Estimated by a model fitted to DFT

P on Zr's site next to a vacancy of Hf in HfZrO4 (Pc) (an ordered alloy) was studied in surrogate hybrid DFT (HSE06) (remark: shallow levels aren't counted), where its transition level above valence band (-5/-7) equals 5.54 eV.
A nearest-neighbor Ti(Hf)–Cr(i) pair in monoclinic hafnium oxide (P2_1/c) was studied in surrogate hybrid DFT (HSE06) (remark: shallow levels aren't counted), where its transition level above valence band (+1/0) equals 3.31 eV.
A nearest-neighbor P(Hf)–Se(O) pair in hafnium silicate (HfSiO4) (I4_1/amd) was studied in ML-hybrid DFT (HSE06) (remark: shallow levels aren't counted), where its transition level above valence band (+5/+3) equals 0.18 eV.
A nearest-neighbor Ga(B)–Va(N) pair in c-boron nitride was studied in ML-predicted hybrid DFT (HSE06) (remark: shallow levels aren't counted), where its transition level above valence band (+2/+1) equals 0.42 eV.
Within ML-predicted hybrid DFT (HSE06), a nearest-neighbor N(S)–Si(S) pair in zinc-blende ZnS (remark: shallow levels aren't counted) is found to have a transition level above valence band (+2/+1) of 0.04 eV.
A nearest-neighbor B(Y)–S(O) pair in cubic yttrium oxide was studied in ML-hybrid DFT (HSE06) (remark: shallow levels aren't counted), where its transition level above valence band (+4/+2) equals 1.39 eV.
Within ML-estimated hybrid DFT (HSE06), a nearest-neighbor Ag(Si)–Ge(Si) pair in diamond cubic silicon (Fd-3m) (remark: shallow levels aren't counted) is found to have a transition level above valence band (+1/0) of 0.19 eV.
Within surrogate hybrid DFT (HSE06), a nearest-neighbor Al(Ga)–Fe(Ga) pair in β-gallium oxide (C2/m) (remark: shallow levels aren't counted) is found to have a transition level above valence band (0/-1) of 3.78 eV.
Within ML-predicted hybrid DFT (HSE06), a nearest-neighbor Li(i)–O(i) pair in 4H-silicon carbide (P6_3mc) (remark: shallow levels aren't counted) is found to have a transition level above valence band (+1/-1) of 2.14 eV.
Within estimated hybrid DFT (HSE06), a nearest-neighbor La(Si)–Va(N) pair in beta-silicon nitride (remark: shallow levels aren't counted) is found to have a transition level above valence band (+2/0) of 1.34 eV.
A nearest-neighbor Sb(C)–Sn(C) pair in diamond (carbon) was studied in ML-predicted hybrid DFT (HSE06) (remark: shallow levels aren't counted), where its transition level above valence band (+1/-1) equals 5.13 eV.
Within estimated hybrid DFT (HSE06), a nearest-neighbor N(O)–Ti(Ge) pair in α-quartz germanium dioxide (P3_121) (remark: shallow levels aren't counted) is found to have a transition level above valence band (0/-1) of 3.42 eV.
Mg on Cd's site next to interstitial H in zinc-blende CdTe (F-43m) was studied in ML-hybrid DFT (HSE06) (remark: shallow levels aren't counted), where its transition level above valence band (+1/-1) equals 1.36 eV.
Within surrogate hybrid DFT (HSE06), Cu on Ga's site next to Re on Ga's site in wurtzite GaN (P63mc) (remark: shallow levels aren't counted) is found to have a transition level above valence band (0/-1) of 2.38 eV.
Within estimated hybrid DFT (HSE06), a nearest-neighbor Mg(Ti)–Se(O) pair in anatase titanium dioxide (I4_1/amd) (remark: shallow levels aren't counted) is found to have a transition level above valence band (+6/+4) of 1.19 eV.
Within estimated hybrid DFT (HSE06), a nearest-neighbor C(O)–Al(i) pair in theta-alumina (remark: shallow levels aren't counted) is found to have a transition level above valence band (+3/+2) of 1.34 eV.